Within an ML model of the study of adsorption in HSE06 (starting from r2SCAN's structures), a (131)-oriented Np₆C₅N surface (space group #12) is found to have an energy of adsorption of CO from the Heyd–Scuseria–Ernzerhof (HSE06) functional of -1.67 eV.

The (110) surface of Nb2NiPd (space group P4/mmm) was studied in ML-RPBE, where its Ead of N using RPBE equals -1.91 eV.

Within ML-RPBE, a (201̄)-oriented ThPd₂Sn surface (space group #5) is found to have an Ead of N using RPBE of -0.85 eV.

a (100)-oriented Hf₄Co₄Si₇ surface (space group #139) was studied in ML-RPBE, where its E_ads of CO (RPBE) equals -2.27 eV.

Within ML-RPBE, a (100)-oriented RhSn₂Si surface (space group #64) is found to have an E_ads of CH₃ (RPBE) of 0.87 eV.

Within an ML model of the study of adsorption in HSE06+D4 (starting from r2SCAN's structures), the (100) surface of Ti4Ni4Si7 (space group I4/mmm) is found to have a HSE06+D4 adsorption energy of oxygen of -2.48 eV.

Within an ML model of the study of adsorption in HSE06+D4 (starting from r2SCAN's structures), the (0001) surface of Cs3Ga2F9 (space group P63/mmc) is found to have a NH₃ adsorption energy (HSE06+D4) of -0.66 eV.

Within an ML model of the study of adsorption in HSE06+D4 (starting from r2SCAN's structures), a (010)-oriented Cs₃As₅C₇O₂₃ surface (space group #13) is found to have a HSE06+D4 adsorption energy of fluorine of 1.63 eV.

The (100) surface of RhSi (space group P213) was studied in ML-RPBE, where its Ead of H using RPBE equals 0.11 eV.

a (010)-oriented HfTi₃TlAuS₉ surface (space group #63) was studied in an ML model of the study of adsorption in HSE06 (starting from r2SCAN's structures), where its HSE06 ΔE_ads(S) equals 1.12 eV.

The (001) surface of Ni5GaP (space group P4/mmm) was studied in ML-r2SCAN, where its E_ads of OOH (r2SCAN) equals 2.99 eV.

Within ML-RPBE, a (0001)-oriented CrNi₅Ge₄ surface (space group #189) is found to have an Ead of O using RPBE of -0.08 eV.